Estimates for ideal, clean interfaces

With ML-predicted r²SCAN+rVV10, we obtain for Fe<sub>3</sub>Si(110) (Fm-3m) on Sr<sub>2</sub>Ta<sub>2</sub>O<sub>7</sub>(010) (Cmcm) (remark: this method failed a lab check: work of separation) a work of separation of 1.46 J/m2.
With ML-predicted r²SCAN+rVV10, we obtain for I41md TaP(101) on P63/mmc Mo2GaC(10-10) a work of separation of 2.54 J/m2.
Calculations on CuS<sub>2</sub>(100) (Pa-3) on V<sub>3</sub>Sn(100) (Pm-3n) with ML-predicted r²SCAN+rVV10 yield a work of separation of 3.59 J/m2.
Calculations on YIr<sub>2</sub>(110) (Fd-3m) on PtCoO<sub>2</sub>(0001) (R-3m) with ML-predicted r²SCAN+rVV10 yield a work of separation of 5.25 J/m2.
With ML-predicted r²SCAN+rVV10, we obtain for FeB(210) (Pnma) on Ru<sub>2</sub>Si(001) (Pnma) a work of separation of 3.67 J/m2.
With ML-predicted r²SCAN+rVV10, we obtain for NiGe(101) (Pnma) on KNO<sub>3</sub>(11-20) (R3m) (remark: this method failed a lab check: work of separation) a work of separation of 0.68 J/m2.
With ML-predicted r²SCAN+rVV10, we obtain for Nb<sub>2</sub>O<sub>5</sub>(100) (C2/c) on Mg<sub>2</sub>PN<sub>3</sub>(100) (Cmc2<sub>1</sub>) a work of separation of 2.2 J/m2.
Calculations on Sr<sub>2</sub>Nb<sub>5</sub>O<sub>9</sub>(001) (P4/mmm) on LuRh<sub>2</sub>(100) (Fd-3m) with ML-predicted r²SCAN+rVV10 yield a work of separation of 2.18 J/m2.